Estimates for ideal, clean interfaces

Q: What does ML-predicted r2SCAN+rVV10 give for P63mc ZnO(10-10) on R-3m CdCl2(0001)?
A: The ideal work of separation is 0.33 J/m2.